Machine-learning estimates for known or invented materials (not simulated directly)

Within ML-DFT (r2SCAN), amorphous Zn48Ga31Ge21 oxide (remark: a learned potential made the glass) is found to have a static k value of 11.3.
Within ML-r²SCAN+rVV10 with HSE06 band edges, F at the Te position (F_Te) in ZnAl2Te4 (I-4, No. 82) (in the growth limit that most favours this defect) (remark: further charges may be stable) is found to have an E_form (E_F at midgap) of 2.05 eV.